Estimated by a model fitted to DFT

With estimated HSE06, we obtain for Cu atom at an interstitial site with charge +2 in InP (zinc-blende) a migration enthalpy of 0.86 eV.